Task: estimate the ML-DFT-r2SCAN result for Ba2Sc4BiSb3 (P-4m2).
Answer: V/N 31.5 A^3/atom

Task: estimate the ML-DFT-r2SCAN result for Ca2Au2Ag (Immm).
Answer: V/N 23.5 A^3/atom

Task: estimate the ML-r2SCAN+rVV10 result for AgBiSnTe3 (P21/m).
Answer: V/N 31.2 A^3/atom

Task: estimate the ML-r2SCAN+rVV10 result for Cu2Al4S8(S2) (Pnnm).
Answer: V/N 19.3 A^3/atom